Within ML-PBEsol+U, monoclinic NiO8P2V (P21/m, No. 11) is found to have a static permittivity of 9.7.

Ge(111) contacted by Hf2Ga3 was studied in ML-r²SCAN with HSE06 band edges (remark: this method failed a lab check), where its electron barrier equals 0.53 eV.

A dilute Co impurity in orthorhombic phosphorus (P) (Cmce, No. 64) was studied in ML-r²SCAN+rVV10, where its heat of solution from its element equals 0.98 eV.

Within ML-r²SCAN+rVV10, Nb2Se3(10-1) grown on hexagonal Co(0001) (remark: this method failed a lab check) is found to have a work of separation of 1.47 J/m².

Sc3HfIn4 (Pmma) was studied in ML-r2SCAN, where its bulk modulus equals 80 GPa.

glassy HfO2-Ta2O5-ZrO2-TiO2 (23.5 mol% Ta2O5, 17.3 mol% ZrO2 and 11.1 mol% TiO2, balance HfO2) was studied in ML-r²SCAN with HSE06's shift (remark: a learned potential made the glass; this method failed a lab check), where its estimated Tauc gap equals 4.58 eV.

P-3m1 SrZn2P2(0001) on P3221 SiO2(10-10), fit 4 was studied in ML-r²SCAN+rVV10 with HSE06 band edges, where its valence offset (film less substrate) equals 3.64 eV.

Within ML-r²SCAN+D3, glassy Ga54Ge26S13Si7 (remark: a learned potential made the glass) is found to have an estimated gap without tail states of 1.57 eV.

Within ML-r2SCAN, orthorhombic NiSn2Tb (Cmcm, No. 63) is found to have a shear modulus of 33.1 GPa.

Within ML-r²SCAN+D3, glassy Te38Ge34S28 (remark: a learned potential made the glass) is found to have a formation energy of -0.08 eV/atom.

The C–Pt exchange defect in orthorhombic C2Pt (Pnnm, No. 58) (charge: 0) was studied in ML-r2SCAN, where its energy to exchange two nearby atoms equals 5.17 eV.

Ge(001) contacted by La3S4 was studied in ML-r²SCAN with HSE06 band edges (remark: this method failed a lab check), where its electron barrier equals 0.27 eV.

amorphous Si45N42B13 oxide was studied in ML-r²SCAN+rVV10 (remark: a learned potential made the glass), where its Young's modulus equals 51.8 GPa.

TaSb2(001) deposited on BaZrO3(100) was studied in ML-r²SCAN+rVV10 with HSE06 band edges (remark: this method failed a lab check), where its electron barrier equals 0.74 eV.

a (110)-oriented cubic InMo3 surface (Pm-3n, No. 223) was studied in ML-r2SCAN, where its work function equals 4.45 eV.

The (001) surface plane of tetragonal niobium stannide (Nb3Sn) (P4/mmm, No. 123) was studied in ML-r2SCAN, where its surface energy equals 1.68 J/m2.